Properties predicted by machine learning for real and hypothetical materials:

When Ce2MgPdO6 (R3) is calculated with ML-r²SCAN+U, the electron effective mass in the ab plane is 21.1 m_0.